Compound  Functional  Remark  Static dielectric constant
amorphous (ZnO)$_{0.705}$(MgO)$_{0.259}$(Lu$_{2}$O$_{3}$)$_{0.036}$  ML-r2SCAN  a learned potential made the glass  11.8